Properties predicted by machine learning (not calculations):

| Formula | Space group | Method | Root-mean-square Fermi velocity [×10⁵ m/s] |
|---|---|---|---|
| Sc6Hf3C6Sb2 | R-3 | ML-DFT (r2SCAN) | 4.1 |
| LaPdAl3 | I4mm | ML-DFT (r2SCAN) | 6.0 |
| Sc2Co6C | Fm-3m | ML-DFT (r2SCAN) | 2.7 |
| OMn3P2 | C2/m | ML-DFT (r2SCAN) | 2.4 |
| Gd3MgSc8Ge4 | P21/m | ML-DFT (r2SCAN) | 1.8 |
| Mg8AgIr3Rh2 | C2/m | ML-DFT (r2SCAN) | 5.1 |
| Y8Pt3Se4S | R-3m | ML-DFT (r2SCAN) | 3.0 |
| SrPt6As2 | P4/mmm | ML-DFT (r2SCAN) | 4.0 |
| La3Ir4Si4 | Immm | ML-DFT (r2SCAN) | 3.6 |
| In4Si3Se | I4/mmm | ML-DFT (r2SCAN) | 9 |
| CaCo6 | P4/nbm | ML-DFT (r2SCAN) | 3.5 |
| BaCo8P4 | I4/m | ML-DFT (r2SCAN) | 2.0 |
| HfZr3C2 | P-3m1 | ML-DFT (r2SCAN) | 3.1 |
| BaMgZn2Al2 | P-3m1 | ML-DFT (r2SCAN) | 6.5 |
| Y2Ga3Bi3 | Pmmm | ML-DFT (r2SCAN) | 8 |
| Y5Se2Te5 | C2/m | ML-DFT (r2SCAN) | 4.9 |
| MgSi | P21/m | ML-DFT (r2SCAN) | 6.6 |
| Rh8Si | I4/mmm | ML-DFT (r2SCAN) | 3.2 |
| CaAg4Au | F-43m | ML-DFT (r2SCAN) | 8 |
| La5Al24Ag3Pd11 | P4/nbm | ML-DFT (r2SCAN) | 5.4 |
| Sr2La4As3O2 | I4/mmm | ML-DFT (r2SCAN) | 4.3 |
| BaPd6P4 | P-6m2 | ML-DFT (r2SCAN) | 4.2 |
| Rh5PdZn4 | C2/m | ML-DFT (r2SCAN) | 3.5 |
| Mg5BiAs2 | Immm | ML-r²SCAN+rVV10 | 6.1 |
| ZrMo2B4 | Immm | ML-DFT (r2SCAN) | 5.9 |
| Sc2Rh2In3 | C2/m | ML-DFT (r2SCAN) | 4.8 |
| SnP3 | Pmm2 | ML-r²SCAN+rVV10 | 10 |
| La4AuGeN | Cmcm | ML-DFT (r2SCAN) | 2.3 |
| Ti6Fe5In2 | I4/mmm | ML-DFT (r2SCAN) | 3.1 |
| HfNi4Ga8 | I4/mmm | ML-DFT (r2SCAN) | 5.1 |
| Er4GaBr2Cl3 | C2/m | ML-DFT (r2SCAN) | 3.9 |
| Ga2CrTe4 | I-42m | ML-r²SCAN+rVV10 | 3.1 |